Estimates, from a fitted model

# ML-estimated highest zone-centre phonon frequency [cm⁻¹]; ML-estimated θ_D [kelvins]; ML-estimated energy of formation [eV/atom]
Cs0.15Tl1.85Te: 122, 100.0, -0.35
KLaMo2O8: 906, 314, -2.55
CuBi(FSe3)2 (R-3): 371, 174, -0.58
CuO4Se: 937, 341, -0.82
In7O14Sr2: 650, 395, -2.13
Ba0.07Ca0.93SO4 (I41/a): 1142, 439, -2.48
Ti0.4Nb0.6TeI: 307, 157, -0.71
Bi2O10Pt3Rb2: 664, 265, -1.09
NiS8Zr4: 368, 340, -1.67
AuCO: 1768, 187, -0.18
Cs2MnN6NaSi6: 1045, 418, -0.76
CaP3: 483, 366, -0.70
Gd0.98Al0.02H3O3: 3454, 392, -2.09
As2Ir2Pr: 261, 265, -0.84
C2Na2Ni: 1745, 342, 0.05
HoSe4V: 319, 207, -1.21